Machine-learning estimates, not calculations

- cubic PrB₆(111)/hexagonal Na₃As(101̄0) interface: ML-estimated r2SCAN+rVV10 (remark: this method failed a lab check: work of separation) work of separation 0.55 J/m²
- L21 Co₂FeAl(110)/tetragonal Ba₂Nb₅O₉(001) interface: ML-estimated r2SCAN+rVV10 work of separation 1.73 J/m²
- tetragonal Nb₃B₂(110)/tetragonal Nb₂₁S₈(100) interface: ML-estimated r2SCAN+rVV10 work of separation 4.23 J/m²
- orthorhombic YGe(001)/cubic CoAl(110) interface: ML-estimated r2SCAN+rVV10 work of separation 2.59 J/m²
- L12 HfIr₃(100)/bcc Mo(100) interface: ML-estimated r2SCAN+rVV10 work of separation 5.79 J/m²
- tetragonal TaMoN(001)/L21 Co₂FeAl(111) interface: ML-estimated r2SCAN+rVV10 work of separation 2.48 J/m²
- orthorhombic PtSi(100)/rhombohedral Ba₂BiSbO₆(101̄1) interface: ML-estimated r2SCAN+rVV10 (remark: this method failed a lab check: work of separation) work of separation 1.7 J/m²
- P4/mbm Ta3B2(110) on Cmc21 Si2N2O(010): ML-estimated r2SCAN+rVV10 (remark: this method failed a lab check: work of separation) work of separation 2.97 J/m²
- cubic KTaO₃(110)/orthorhombic SrZrO₃(001) interface: ML-estimated r2SCAN+rVV10 work of separation 3 J/m²
- cubic CoSi₂(111)/CsCl-type PrCd(110) interface: ML-estimated r2SCAN+rVV10 work of separation 2.67 J/m²
- Ti-terminated PbTiO₃(100) (tetragonal perovskite type) with a Mg(0001) overlayer: ML-estimated r2SCAN+rVV10 (remark: this method failed a lab check: a work of adhesion's change between two substrates) work of separation 1.35 J/m²
- α-Pt₂Si(100)/cubic PbSe(100) interface: ML-estimated r2SCAN+rVV10 (remark: this method failed a lab check: work of separation) work of separation 1.18 J/m²
- Pm-3m Sc3InN(100) on Pnma Ca2Sn(100): ML-estimated r2SCAN+rVV10 (remark: this method failed a lab check: work of separation) work of separation 1.38 J/m²
- Fd-3m ZnAl2O4(110) on P-4m2 AlInP2(112) [zincblende (110)]: ML-estimated r2SCAN+rVV10 work of separation 1.47 J/m²
- monoclinic TaSb₂(101̄)/hexagonal La₁₀Si₈O₃(101̄0) interface: ML-estimated r2SCAN+rVV10 work of separation 1.68 J/m²
- monoclinic MoO₂(101̄)/cubic LuPd(111) interface: ML-estimated r2SCAN+rVV10 work of separation 2.43 J/m²
- hexagonal HfB₂(0001)/orthorhombic CaAg(010) interface: ML-estimated r2SCAN+rVV10 work of separation 2.61 J/m²
- Pd(111) on Ca-ended CaZrO3(010) (orthorhombic perovskite structure): ML-estimated r2SCAN+rVV10 (remark: this method failed a lab check: a work of adhesion's change between two substrates) work of separation 1.24 J/m²
- L21 Co₂FeAl(100)/orthorhombic BiInO₃(100) interface: ML-estimated r2SCAN+rVV10 (remark: this method failed a lab check: work of separation) work of separation 2.26 J/m²
- hexagonal Ti₂GaC(0001)/cubic Rb₂SnCl₆(111) interface: ML-estimated r2SCAN+rVV10 (remark: this method failed a lab check: work of separation) work of separation 2.49 J/m²
- tetragonal YSi₂(001)/orthorhombic Ru₄Si₃(001) interface: ML-estimated r2SCAN+rVV10 work of separation 3.52 J/m²
- perovskite CaSnO₃(010)/cubic CuCl(110) interface: ML-estimated r2SCAN+rVV10 work of separation 0.85 J/m²
- tetragonal Nb₅Ge₃(211)/tetragonal Ta₂Si(101) interface: ML-estimated r2SCAN+rVV10 work of separation 3.52 J/m²
- cubic Si(110)/cubic PbTiO₃(100) interface: ML-estimated r2SCAN+rVV10 work of separation 1.67 J/m²